Task: estimate the ML-r2SCAN+U result for monoclinic ZrAsO4 (space group Pm, monoclinic).
Answer: mean electron effective mass 1.57 electron masses

Task: estimate the ML-r2SCAN with HSE06 band edges result for La substituting for Ca in rhombohedral CaY2ZrO6 (space group R3, rhombohedral) (at the defect's most favorable μ limit) (remark: further charges may be stable).
Answer: formation energy with Fermi level in mid gap -0.98 eV

Task: estimate the ML-r2SCAN result for tetragonal Ta2NbAlInRh4 (space group P4mm, tetragonal).
Answer: bulk modulus 210 GPa

Task: estimate the ML-r2SCAN result for trigonal GaAlTeO6 (space group P-3m1, trigonal).
Answer: static dielectric constant 11.9

Q: What does ML-r2SCAN+rVV10 give for non-crystalline 42.8SrO–17Nb2O5–31.4SiO2–8.8La2O3 (mol%) (remark: a learned potential made the glass)?
A: The Young's modulus is 64 GPa.

Task: estimate the ML-r2SCAN result for crystalline Ta3HfC4 deposited on a-Al2O3, interfacial oxygen 4.5 nm⁻² (remark: a learned potential made the glass; this method failed a lab check).
Answer: effective work function 4.03 eV

Q: What does ML-r2SCAN+rVV10 give for amorphous Ti59Al20Ta17Nb4 oxide (remark: a learned potential made the glass)?
A: The density is 4.72 g/cm³.

Task: estimate the ML-r2SCAN+rVV10 with HSE06 band edges result for a NiAl(110)/orthorhombic perovskite-type NaTaO3(001) stack.
Answer: electron barrier 0.09 eV

Q: What does ML-r2SCAN with HSE06 band edges give for N on S's site in BaAuSF (space group Cmme) (remark: further charges may be stable)?
A: The transition level above valence band (0/-1) is 1.22 eV.

Task: estimate the ML-r2SCAN with hybrid band edges result for a-Nd0.7Al0.3O1.5 on top of InAlAs2 (remark: a learned potential made the glass; this method failed a lab check; 4f levels left out).
Answer: electron barrier 1.89 eV

Task: estimate the ML-r2SCAN result for the ZrH–GaAs(110) interface.
Answer: interface energy -0.38 J/m²

Q: What does ML-r2SCAN+rVV10 give for orthorhombic SrCeAuTeSe2 (space group Fdd2, orthorhombic) (remark: without LO-TO splitting)?
A: The highest zone-center phonon frequency is 175 cm⁻¹.